Output of a DFT surrogate for possibly hypothetical materials.

compound & space group & theory & remark & result \\
\hline
Zr-P-Ti-Ni amorphous alloy (27 at.% P, 24 at.% Ti and 21 at.% Ni, balance Zr) & - & ML-r2SCAN meta-GGA & a learned potential made the glass & formation energy -0.83 eV/atom \\
CsYS2 & R-3m, rhombohedral & ML-r2SCAN+rVV10 & - & shear modulus 28.8 GPa \\
bilayer VAgP2S6 & - & ML-r2SCAN+rVV10 & this method failed a lab check & work of separation 0.249 J/m² \\
Ir (110)/single-layer GeS junction & - & ML-r2SCAN+rVV10 & - & unrelaxed work of separation 4.23 J/m² \\
InAlAs (In fraction 0.0625)/InAlAs (In fraction 0.25) (substrate: In0.25Al0.75As(001)) & - & ML-HSE06 + spin-orbit coupling & this method failed a lab check & hole barrier from the first layer into the second -0.07 eV \\
Ge2H4Cl2Pt & P-1, triclinic & ML-r2SCAN+rVV10 & - & hole mass 1.04 m_e \\
La4Mg5Ni3S6O8 & Fmm2 & ML-r2SCAN and HSE06 & - & electronic permittivity 5.09 \\
InP/InGaAs (In fraction 0.625) (substrate: AlAs0.4375Sb0.5625(001)) & - & ML-HSE06 + spin-orbit coupling & this method failed a lab check & hole barrier from the first layer into the second -0.40 eV \\
Ca0.5Pb0.5HfO3/NaSbO3 (substrate: BaTiO3(001)) & - & an ML model of a dielectric-dependent hybrid + spin-orbit coupling & this method failed a lab check & hole barrier from the first layer into the second 1.61 eV \\
NbZn2CrSi2Ag2 & P4/mmm, tetragonal & ML-r2SCAN meta-GGA & - & estimated band gap 0.00 eV \\
CaSnO3/SrHf0.25Ti0.75O3 (substrate: LaScO3(001)) & - & an ML model of a dielectric-dependent hybrid + spin-orbit coupling & this method failed a lab check & electron barrier from the first layer into the second -0.10 eV \\
La2Cu4AsP3 & P-4m2, tetragonal & ML-r2SCAN meta-GGA & - & bulk modulus 108 GPa \\